Estimated by a model fitted to DFT

ML-estimated r2SCAN+rVV10 gives Fm-3m Au(111) on Pm-3m BaMoO3(111) a work of separation of 2.7 J/m².
ML-estimated r2SCAN+rVV10 gives P-3m1 PtTe2(0001) on P-31m InSiTe3(0001) (remark: this method failed a lab check: work of separation) a work of separation of 0.4 J/m².
ML-estimated r2SCAN+rVV10 predicts that YSi$_2$(001) (I4$_1$/amd) on top of TiIr$_3$(100) (Pm-3m) has a work of separation of 6.5 J/m².
ML-estimated r2SCAN+rVV10 predicts that Nb(110) (Im-3m) on top of BaZrN$_2$(001) (P4/nmm) (remark: this method failed a lab check: work of separation) has a work of separation of 0.8 J/m².
ML-estimated r2SCAN+rVV10 predicts that La(001) in contact with NaTaO$_3$(001) (remark: this method failed a lab check: a work of adhesion's change between two substrates) has a work of separation of 1.4 J/m².
ML-estimated r2SCAN+rVV10 gives PdGe(011) (Pnma) on top of WC(10-11) (P-6m2) a work of separation of 2.9 J/m².
ML-estimated r2SCAN+rVV10 predicts that CdO(100) (Fm-3m) on top of LuTaO$_4$(11-1) (P2/c) has a work of separation of 1.3 J/m².
ML-estimated r2SCAN+rVV10 gives Ti$_3$Al(10-10) (P6$_3$/mmc) on top of Ru(0001) (P6$_3$/mmc) a work of separation of 5.2 J/m².
ML-estimated r2SCAN+rVV10 gives 6H SiC(0001)B on top of KPrO$_2$(0001) (R-3m) a work of separation of 1 J/m².
ML-estimated r2SCAN+rVV10 gives Cu$_2$SnS$_3$(010) (Cc) on top of NaLuS$_2$(10-14) (R-3m) a work of separation of 0.8 J/m².
ML-estimated r2SCAN+rVV10 predicts that Ru(0001) in contact with LaScO$_3$(001) (remark: this method failed a lab check: a work of adhesion's change between two substrates) has a work of separation of 1.8 J/m².
ML-estimated r2SCAN+rVV10 predicts that Pt$_3$Ge(211) (I4/mcm) on top of PdSe$_2$(001) (Pbca) (remark: this method failed a lab check: work of separation) has a work of separation of 1.3 J/m².
ML-estimated r2SCAN+rVV10 gives LaMg(110) (Pm-3m) on top of Zr$_5$Al$_3$C(10-10) (P6$_3$/mcm) a work of separation of 2.3 J/m².
ML-estimated r2SCAN+rVV10 predicts that Sc$_3$InN(110) (Pm-3m) on top of AgInSe$_2$(101) (I-42d) (remark: this method failed a lab check: work of separation) has a work of separation of 2.2 J/m².
ML-estimated r2SCAN+rVV10 gives the cubic SmRh(110)/cubic K2PtCl6(110) interface (remark: this method failed a lab check: work of separation) a work of separation of 1.7 J/m².
ML-estimated r2SCAN+rVV10 predicts that NbGe$_2$(0001) (P6$_2$22) on top of Au(110) (Fm-3m) has a work of separation of 2.6 J/m².
ML-estimated r2SCAN+rVV10 gives Ti$_5$Al$_2$C$_3$(0001) (R-3m) on top of YCuS$_2$(100) (Pnma) (remark: this method failed a lab check: work of separation) a work of separation of 2.1 J/m².
ML-estimated r2SCAN+rVV10 predicts that Pbca ZnAs(010) on Cmme Pb2OClF(010) has a work of separation of 0.3 J/m².
ML-estimated r2SCAN+rVV10 gives CrSb(10-10) (P6$_3$/mmc) on top of PdSe$_2$(001) (Pbca) (remark: this method failed a lab check: work of separation) a work of separation of 0.7 J/m².
ML-estimated r2SCAN+rVV10 predicts that HfH$_2$(112) (I4/mmm) on top of V$_5$Si$_3$(100) (I4/mcm) has a work of separation of 3.4 J/m².
ML-estimated r2SCAN+rVV10 gives Fm-3m CoSi2(111) on P2/c ZnWO4(110) (remark: this method failed a lab check: work of separation) a work of separation of 1.6 J/m².
ML-estimated r2SCAN+rVV10 predicts that Fm-3m ScSe(100) on Pbcn W2C(010) has a work of separation of 2.5 J/m².
ML-estimated r2SCAN+rVV10 gives Pnma Fe3C(110) on Fddd TiSi2(001) a work of separation of 4.3 J/m².
ML-estimated r2SCAN+rVV10 gives La$_2$Pd$_2$O$_5$(100) (P4$_2$/m) on top of Sr$_2$Sn(100) (Pnma) a work of separation of 1.2 J/m².